Machine-learning estimates, not calculations

Task: estimate the surrogate r2SCAN result for S migration by the interstitial mechanism in AlAs in F-43m (zinc-blende, charge +2).
Answer: migration barrier 1.4 eV